# Output of a DFT surrogate for real and hypothetical materials (not first-principles results)

ML-r2SCAN predicts that Bi4 Mg1 O9 in P2/c, #13 has a CBM effective mass of 1.2 mₑ.